Values estimated by a neural network for materials that may not exist (not calculations):

Task: estimate the ML model of a dielectric-dependent hybrid+SOC result for an Ag₀.₅K₀.₅NbO₃/Pb₀.₅Sr₀.₅TiO₃ heterostructure, coherently strained to (001)-oriented PbSnO₃ (remark: this method failed a lab check).
Answer: CBM of Sr₀.₅Pb₀.₅TiO₃ relative to K₀.₅Ag₀.₅NbO₃ 0.4 eV

Task: estimate the ML model of a dielectric-dependent hybrid+SOC result for a PbSn₀.₇₅Zr₀.₂₅O₃/PbSnO₃ heterostructure, coherently strained to (001)-oriented Ba₀.₅Pb₀.₅Hf₀.₂₅Sn₀.₇₅O₃ (remark: this method failed a lab check).
Answer: CBM of PbSnO₃ relative to PbZr₀.₂₅Sn₀.₇₅O₃ -0.7 eV

Task: estimate the ML model of a dielectric-dependent hybrid+SOC result for a PbSnO₃/SrTiO₃ heterostructure, coherently strained to (001)-oriented SrTiO₃ (remark: this method failed a lab check).
Answer: CBM of SrTiO₃ relative to PbSnO₃ -0.1 eV

Task: estimate the ML model of a dielectric-dependent hybrid+SOC result for a β-In₀.₅Al₁.₅O₃/β-Al₀.₂₅In₀.₂₅Ga₁.₅O₃ heterostructure, coherently strained to (010)-oriented β-Ga₂O₃ (remark: this method failed a lab check).
Answer: CBM of β-Al₀.₂₅In₀.₂₅Ga₁.₅O₃ relative to β-Al₁.₅In₀.₅O₃ -0.8 eV

Q: What does an ML model of a dielectric-dependent hybrid+SOC give for LaScO3/LaAl0.25Sc0.75O3 on PbSnO3(001) (remark: this method failed a lab check)?
A: The CBM of LaAl₀.₂₅Sc₀.₇₅O₃ relative to LaScO₃ is 0.1 eV.

Task: estimate the ML model of a dielectric-dependent hybrid+SOC result for CaSnO3/PbSnO3 on SrTiO3(001) (remark: this method failed a lab check).
Answer: CBM of PbSnO₃ relative to CaSnO₃ -0.7 eV

Q: What does an ML model of a dielectric-dependent hybrid+SOC give for β-Al0.5Ga1.5O3/β-Al1.25Ga0.75O3 on β-Al0.75In0.25GaO3(010) (remark: this method failed a lab check)?
A: The CBM of β-Al₁.₂₅Ga₀.₇₅O₃ relative to β-Al₀.₅Ga₁.₅O₃ is 0.8 eV.

Task: estimate the ML model of a dielectric-dependent hybrid+SOC result for a Pb₀.₅Ca₀.₅SnO₃/YLu₀.₇₅Ga₀.₂₅O₃ heterostructure, coherently strained to (001)-oriented NdScO₃ (remark: this method failed a lab check).
Answer: CBM of YGa₀.₂₅Lu₀.₇₅O₃ relative to Ca₀.₅Pb₀.₅SnO₃ 2.4 eV

Task: estimate the ML model of a dielectric-dependent hybrid+SOC result for a PbGe₀.₇₅Zr₀.₂₅O₃/YGaO₃ heterostructure, coherently strained to (001)-oriented Sr₀.₅Ca₀.₅GeO₃ (remark: this method failed a lab check).
Answer: CBM of YGaO₃ relative to PbZr₀.₂₅Ge₀.₇₅O₃ 2.0 eV

Task: estimate the ML model of a dielectric-dependent hybrid+SOC result for a SrTi₀.₅Hf₀.₅O₃/AgNbO₃ heterostructure, coherently strained to (001)-oriented Ba₀.₅Ca₀.₅Zr₀.₅Hf₀.₅O₃ (remark: this method failed a lab check).
Answer: CBM of AgNbO₃ relative to SrHf₀.₅Ti₀.₅O₃ -1.4 eV

Q: What does an ML model of a dielectric-dependent hybrid+SOC give for a PbTiO₃/BiSc₀.₇₅Al₀.₂₅O₃ heterostructure, coherently strained to (001)-oriented NaNbO₃ (remark: this method failed a lab check)?
A: The CBM of BiAl₀.₂₅Sc₀.₇₅O₃ relative to PbTiO₃ is 0.8 eV.

Q: What does an ML model of a dielectric-dependent hybrid+SOC give for NaSbO3/Ca0.5Pb0.5ZrO3 on BiInO3(001) (remark: this method failed a lab check)?
A: The CBM of Ca₀.₅Pb₀.₅ZrO₃ relative to NaSbO₃ is 3.0 eV.

Q: What does an ML model of a dielectric-dependent hybrid+SOC give for a CaSnO₃/PbSnO₃ heterostructure, coherently strained to (001)-oriented LaScO₃ (remark: this method failed a lab check)?
A: The CBM of PbSnO₃ relative to CaSnO₃ is -0.2 eV.

Task: estimate the ML model of a dielectric-dependent hybrid+SOC result for a β-Ga₀.₅Al₁.₅O₃/β-Al₀.₂₅In₀.₅Ga₁.₂₅O₃ heterostructure, coherently strained to (001)-oriented β-Al₁.₂₅Ga₀.₇₅O₃ (remark: this method failed a lab check).
Answer: CBM of β-Al₀.₂₅In₀.₅Ga₁.₂₅O₃ relative to β-Al₁.₅Ga₀.₅O₃ -1.7 eV

Task: estimate the ML model of a dielectric-dependent hybrid+SOC result for an Y₀.₅La₀.₅ScO₃/Ag₀.₅K₀.₅SbO₃ heterostructure, coherently strained to (001)-oriented SrSn₀.₅Ti₀.₅O₃ (remark: this method failed a lab check).
Answer: CBM of K₀.₅Ag₀.₅SbO₃ relative to La₀.₅Y₀.₅ScO₃ -4.0 eV

Q: What does an ML model of a dielectric-dependent hybrid+SOC give for a CaHfO₃/AgTaO₃ heterostructure, coherently strained to (001)-oriented Ba₀.₅Ca₀.₅Sn₀.₇₅Ti₀.₂₅O₃ (remark: this method failed a lab check)?
A: The CBM of AgTaO₃ relative to CaHfO₃ is -2.5 eV.

Task: estimate the ML model of a dielectric-dependent hybrid+SOC result for a β-In₀.₅Al₀.₅GaO₃/β-AlGaO₃ heterostructure, coherently strained to (2̄01)-oriented β-AlGaO₃ (remark: this method failed a lab check).
Answer: CBM of β-AlGaO₃ relative to β-Al₀.₅In₀.₅GaO₃ 0.9 eV

Q: What does an ML model of a dielectric-dependent hybrid+SOC give for a LaLu₀.₂₅Al₀.₇₅O₃/KNb₀.₇₅Ta₀.₂₅O₃ heterostructure, coherently strained to (001)-oriented BiScO₃ (remark: this method failed a lab check)?
A: The CBM of KTa₀.₂₅Nb₀.₇₅O₃ relative to LaAl₀.₇₅Lu₀.₂₅O₃ is -3.1 eV.

Q: What does an ML model of a dielectric-dependent hybrid+SOC give for a β-Ga₀.₅Al₁.₅O₃/β-Ga₂O₃ heterostructure, coherently strained to (001)-oriented β-Al₀.₅In₀.₂₅Ga₁.₂₅O₃ (remark: this method failed a lab check)?
A: The CBM of β-Ga₂O₃ relative to β-Al₁.₅Ga₀.₅O₃ is -1.3 eV.

Task: estimate the ML model of a dielectric-dependent hybrid+SOC result for an Ag₀.₅K₀.₅NbO₃/LaScO₃ heterostructure, coherently strained to (001)-oriented CaHfO₃ (remark: this method failed a lab check).
Answer: CBM of LaScO₃ relative to K₀.₅Ag₀.₅NbO₃ 3.2 eV

Task: estimate the ML model of a dielectric-dependent hybrid+SOC result for an InScO₃/CaHfO₃ heterostructure, coherently strained to (001)-oriented KTaO₃ (remark: this method failed a lab check).
Answer: CBM of CaHfO₃ relative to InScO₃ 1.3 eV

Task: estimate the ML model of a dielectric-dependent hybrid+SOC result for a β-AlGa₀.₇₅In₀.₂₅O₃/β-Al₀.₅In₀.₂₅Ga₁.₂₅O₃ heterostructure, coherently strained to (001)-oriented β-In₀.₂₅Ga₁.₇₅O₃ (remark: this method failed a lab check).
Answer: CBM of β-Al₀.₅In₀.₂₅Ga₁.₂₅O₃ relative to β-AlIn₀.₂₅Ga₀.₇₅O₃ -0.3 eV

Task: estimate the ML model of a dielectric-dependent hybrid+SOC result for β-Al0.25In0.25Ga1.5O3/β-Al0.75Ga1.25O3 on β-Al0.25Ga1.75O3(−201) (remark: this method failed a lab check).
Answer: CBM of β-Al₀.₇₅Ga₁.₂₅O₃ relative to β-Al₀.₂₅In₀.₂₅Ga₁.₅O₃ 0.5 eV

Q: What does an ML model of a dielectric-dependent hybrid+SOC give for a β-Ga₂O₃/β-Al₀.₇₅In₀.₅Ga₀.₇₅O₃ heterostructure, coherently strained to (2̄01)-oriented β-AlGaO₃ (remark: this method failed a lab check)?
A: The CBM of β-Al₀.₇₅In₀.₅Ga₀.₇₅O₃ relative to β-Ga₂O₃ is 0.1 eV.